Machine-learning estimates for real and hypothetical materials

Crystal  Space group  System  Method  Remark  Result
AuNb3  Pm-3m  (1 1 0) face  ML-RPBE  -  DFT-RPBE adsorption energy E_ads of O -2.2 eV
LuInO3  P63cm  -  ML-r2SCAN, averaged at 300 K, over all directions  -  average hole effective mass 3.2 m_e
Ta8Fe3Co3B9  Pmma  -  ML-r2SCAN meta-GGA  -  shear modulus μ 193 GPa
Cr13Pd2  P-1  -  ML-r2SCAN meta-GGA  -  plasma frequency ω_p 1.8 eV
FHMg7O7  P-3m1  (01-18) face, from the bulk band edges  ML-HSE06 hybrid DFT  -  ionization potential 6.0 eV
Ir4Mg4Rh3Sn  P42/n  (0 0 1) face  ML-r2SCAN meta-GGA  -  surface energy γ 1.8 J/m^2
As4Ba2Sr  Fdd2  O on the As site  ML-r2SCAN+rVV10 with HSE06 band edges  further charges may be stable  trap level E_t − E_v (+/0) 0.5 eV
AgBaCa2La7Li  Cmm2  -  ML-r2SCAN meta-GGA  -  shear modulus μ 12 GPa